Values estimated by a neural network for possibly hypothetical materials (not first-principles results).

| formula | symmetry | system | theory | remark | result |
|---|---|---|---|---|---|
| YLaO3 | P6_3cm | evaluated at temperature T = 300 K | ML-r2SCAN meta-GGA | - | isotopically pure lattice thermal conductivity 8.0 W m-1 K-1 |
| amorphous Ge45Si11Te36S8 | - | - | ML-r2SCAN+D3 | a learned potential made the glass | E_form 0.03 eV atom⁻¹ |